Estimates, from a fitted model

For each compound: ML-estimated formation enthalpy [eV/atom]; ML-estimated volume per atom [Å³]; ML-estimated Debye temperature [K]
Mg₂In (P6₃/mmc, No. 194): -0.13 23 224
Rb₃AlO₃: -2.25 19.6 252
Zn₂SiSe₂O₁₀: -1.53 12.7 382
Eu₄Ag₃Tc₃Br₆O₁₃: -1.90 19.1 197
Hf₅Si₃: -0.85 18.2 354
Dy₃Co₆Si₂: -0.52 15.3 343
EuSi: -0.72 25 275
Na₂IrF₆ (P-3m1, No. 164): -2.30 13.2 273
Sm2Mn2O7: -2.89 11.4 528
Sc0.09Ga0.91N: -0.81 11.8 602
MgPbO₂: -1.99 15.1 285
Cs₉FeTe₆: -1.08 48 105
Bi₂Cl₃: -0.81 30 136
Rb₂H₂SO₅: -1.76 15.0 245
HfGa₁.₂₄Zn₁.₇₆: -0.43 16.5 340
Cu₂Ge: -0.03 13.3 317
Zn₂GeSiN₄: -0.72 10.9 654
Sr₂.₃₆Sn₁.₆₄ (P6₃/mmc, No. 194): -0.68 36 203
AgTeRhO₄: -0.89 13.7 245
Nd6CrO12: -3.41 14.9 383
AgInNCl: -0.32 19.1 212
YbIr₃: -0.50 16.3 218
Pt₀.₉₇Te₀.₀₂S₁.₉₈: -0.36 18.4 248
SrPI3Br2: -1.03 37 118
V₂.₆₉Al₀.₁₈₄₃Ga₀.₀₀₅₇O₄: -2.58 10.0 608
ScH₂Br₅: -1.21 26 144
LaH₇Ni₂: -0.31 8.1 446
RbSb₃: -0.23 39 137
Tl₃O₇: -0.52 13.4 237
CsIn4: -0.22 33 158
Ba₆Ni₇F₂₆: -3.13 14.1 332
Cu₁.₄₄Ag₀.₃₆S (Fm-3m, No. 225): -0.22 16.1 232